{"compound": "(10-12)-oriented Bi8CdGe7Se20 surface", "space_group": "P3m1, No. 156", "method": "ML-RPBE", "E_ads(O) from RPBE [eV]": 0.95}
{"compound": "monolayer MoSi2N4 in contact with Ta2Se", "method": "ML-r2SCAN+rVV10", "work per unit area to rigidly separate the interface [J m-2]": 0.34}
{"compound": "(010)-oriented SbPtTe surface", "space_group": "Pca2_1, No. 29", "method": "an ML model of the study of adsorption in HSE06+D4 (starting from r2SCAN+rVV10's structures)", "adsorption energy ΔE_O calculated with HSE06+D4 [eV]": 2.08}
{"compound": "scandium zinc oxide (Sc3ZnO)", "space_group": "P6_3/m, No. 176", "method": "ML-r²SCAN", "estimated bandgap [eV]": 0.00}
{"compound": "Ca2In3GaAg4", "space_group": "P-42m", "method": "ML-r²SCAN", "ωp [eV]": 5.88}
{"compound": "glassy Fe66Ni15B19", "method": "ML-r²SCAN", "remark": "a learned potential made the glass; the modulus is about 15% above a fully relaxed glass's", "modulus of elasticity [GPa]": 165}
{"compound": "tetragonal TiAl (001)/α-SnWO4 (100) stack", "method": "ML-r2SCAN+rVV10 with HSE06 band edges", "remark": "this method failed a lab check", "Schottky barrier height for electrons [eV]": 0.06}
{"compound": "a-ZrO2 covered by crystalline Mo3WC4, interfacial oxygen 4.5 nm⁻²", "method": "ML-r²SCAN", "remark": "a learned potential made the glass", "unrelaxed Wad [J m-2]": 3.14}
{"compound": "hafnium zirconium vanadium telluride (HfZrV2Te8)", "space_group": "Pm-3m, No. 221", "method": "ML-r²SCAN", "modulus of rigidity [GPa]": 24.3}
{"compound": "hafnium bismuth palladium oxide (Hf2Bi4PdO13)", "space_group": "P-1, No. 2", "system": "T = 300 K", "method": "ML-r²SCAN", "lattice contribution to thermal conductivity in the isotopically pure limit [W/mK]": 1.65}
{"compound": "Zr4MnC2", "space_group": "R32", "method": "ML-r²SCAN", "modulus of rigidity [GPa]": 64}
{"compound": "(11-23)-oriented In2Al3CGa4 surface", "space_group": "R3m, No. 160", "method": "ML-r2SCAN+rVV10", "E_surf [J m-2]": 0.82}
{"compound": "C19H15NO4", "space_group": "P-1, No. 2", "method": "ML-r²SCAN", "E_form [eV/atom]": -0.18}
{"compound": "Ba2Sr4Te3S3", "space_group": "Fdd2, No. 43", "method": "ML-r2SCAN+rVV10", "B0 [GPa]": 39.9}
{"compound": "Pt", "system": "single tantalum impurity atom", "method": "ML-r²SCAN", "solution enthalpy referenced to the pure solute element [eV]": -3.84}
{"compound": "barium iron thorium oxide (Ba3Fe2ThO9)", "space_group": "Cm, No. 8", "method": "ML-r2SCAN+U", "B0 [GPa]": 119}